Machine-learning estimates, not calculations

crystal; symmetry; system; theory; binding energy (positive if they attract) (B_Si(-1) + Ba_Si(-2) → B_Si–Ba_Si(-3)) [eV]
α-quartz SiO₂; P3₂21; pair made of a Ba substitutional on Si and a B substitutional on Si; surrogate HSE06; -0.95